Neural-network predictions

Formula; Space group; System; Method; Result
hexagonal Ni₃Cs₂Se₄; P6₃/mmc; at T = 300 K; ML-r2SCAN+rVV10; wave-like tunneling share of κ_L in percent 4
monoclinic TiPd₅Se₆; C2/m; -; ML-r²SCAN; largest intraband plasma frequency 2.9 eV
triclinic YAgCaS₃; P1; -; ML-r²SCAN; non-SOC r2SCAN band gap 1.4 eV
tetragonal GaMg₂AgSe₄; I4̄2m; -; ML-r2SCAN+rVV10; F_vib including zero-point energy at 100 K 25 meV atom⁻¹
monoclinic TlLiHPO₃; C2; -; ML-r2SCAN+rVV10; F_vib including zero-point energy at 100 K 99 meV atom⁻¹
tetragonal ReFrF₈; P4/nmm; -; ML-r²SCAN; F_vib including zero-point energy at 600 K -115 meV atom⁻¹
cubic GaTa₆Ge; Pm3̄; -; ML-r²SCAN; hydrostatic bulk modulus 199 GPa
triclinic SnGa₃CdLa₄N₉; P1̄; -; ML-DD-r2SCANH with spin-orbit coupling; smallest vertical gap relative to the band gap E_g, both from DD-r2SCANH 0.05 eV